tetragonal HfO2(101) on CdP2(100)
functional: ML-r2SCAN+rVV10 with HSE06 band edges
valence-band offset (HfO2 minus CdP2): -3.14 eV

manganese zinc sulfide Mn3ZnS4 (P-43m), S on the Mn site
functional: ML-r2SCAN+rVV10 with HSE06 band edges
remark: further charges may be stable
transition level ε(1+/0) measured from the VBM: 0.73 eV

La3IrPt2Sn3 intermetallic (P-62m), (10-10) facet
functional: ML-DFT (r2SCAN)
work function Φ: 2.82 eV

lithium calcium tantalum oxide Li3Ca2TaO6 (C2/m)
functional: ML-hybrid DFT (HSE06)
high-frequency dielectric constant: 3.36

Sn3VO4F3 (R3)
functional: ML-DFT (r2SCAN)
static k value: 21.7

Re(0001) in contact with B-terminated HfB2(0001) (aluminium diboride type)
functional: ML-r2SCAN+rVV10
remark: this method failed a lab check
work of separation: 5.61 J m-2

RhMn7 intermetallic (P-6m2), Mn/Rh site exchange, charge: 0
functional: ML-DFT (r2SCAN)
swap energy ΔE_swap for two nearby atoms: 0.12 eV

a-Si0.88Ba0.07P0.05O1.955
functional: ML-r2SCAN+rVV10
remark: a learned potential made the glass
elastic modulus (E): 60 GPa

SrLi2NbTeO9 (Aea2)
functional: ML-hybrid DFT (HSE06)
high-frequency dielectric constant: 3.58

Pa(SO4)2Br (P-3m1)
functional: ML-DFT (r2SCAN)
CBM effective mass: 4.3 m_0

a-Si0.59La0.36Al0.05O1.795
functional: ML-hybrid DFT (HSE06)
remark: a learned potential made the glass
estimated gap with tail states: 5.78 eV

Li4Tl2SbPb2F19 (P21/m)
functional: ML-hybrid DFT (HSE06)
estimated band gap: 4.57 eV

potassium zinc gallium telluride KZnGaTe3 (Cm), (010) facet
functional: ML-DFT (r2SCAN)
r²SCAN adsorption energy of H: 0.91 eV

BaGeSe2 (C2/c)
functional: ML-r2SCAN+rVV10
remark: without LO-TO splitting
top zone-centre optical mode: 218 cm^-1

RhO2 on 4H-SiC(0001)
functional: ML-DFT (r2SCAN)
specific interface energy γi: -4.72 J m-2

Fe3Ni3Sn4Rh2 intermetallic (P3121)
functional: ML-DFT (r2SCAN)
intraband plasma frequency: 3.27 eV

SiTa2O7 (C2)
functional: ML-DFT (r2SCAN)
estimated band gap: 3.46 eV

a-Ge0.43As0.22Te0.26Se0.09
functional: ML-r2SCAN with HSE06's shift
remark: a learned potential made the glass; this method failed a lab check
estimated Tauc gap: 0.46 eV

Pm-3m SrTl(110) on P-62m Pd2Si(10-10)
functional: ML-r2SCAN+rVV10
remark: this method failed a lab check
work of separation: 2.17 J m-2

cubic ZnS(100) contacted by Bi3Se4(0001)
functional: ML-r2SCAN+rVV10 with HSE06 band edges
remark: this method failed a lab check
n-type Schottky barrier height: 2.29 eV

P63/mmc Zr3Al3C5(0001) on Pmc21 InGaN2(100) [wurtzite (11-20)]
functional: ML-r2SCAN+rVV10
remark: this method failed a lab check
work of separation: 2.81 J m-2

chromium hafnium selenide CrHfSe4 (C2/m)
functional: ML-r2SCAN+rVV10
estimated band gap: 0.00 eV

diamond(100)–Ta5Si3 interface
functional: ML-r2SCAN with HSE06 band edges
remark: this method failed a lab check
n-type Schottky barrier height: 4.17 eV

Hf (Fm-3m), (110) surface
functional: ML-DFT (r2SCAN)
work function Φ: 3.48 eV

tantalum rhenium iron carbide Ta2ReFeC3 (Cm)
functional: ML-DFT (r2SCAN)
formation energy: -0.25 eV atom⁻¹

Li3NiFeSc3O8 (C222)
functional: ML-r2SCAN+U
CBM effective mass: 4.1 m_0

calcium copper iron oxide CaCuFeO3 (I4/mmm)
functional: ML-r2SCAN+U
formation energy: -1.89 eV atom⁻¹

LaYO3(100) contacted by Cu(111)
functional: ML-r2SCAN+rVV10 with HSE06 band edges
remark: this method failed a lab check
n-type Schottky barrier height: 2.89 eV

Li2BiSbO6 (P2221), (201) surface, from the bulk band edges
functional: ML-hybrid DFT (HSE06)
ionisation energy: 8.16 eV

bilayer TaAuSe2
functional: ML-r2SCAN+rVV10
remark: this method failed a lab check
work of separation: 0.384 J m-2

amorphous SiO2/HfO2 with a mixed-oxide dipole layer (75% Nb, 25% Ge)
functional: ML-DFT (r2SCAN)
remark: a learned potential made the glass; this method failed a lab check; the HfO2 is largely crystalline
threshold voltage shift ΔVth: -0.188 V

crystalline Ti3YN4 in contact with a-Al2O3
functional: ML-DFT (r2SCAN)
remark: a learned potential made the glass; this method failed a lab check
gate electrode EWF: 3.22 eV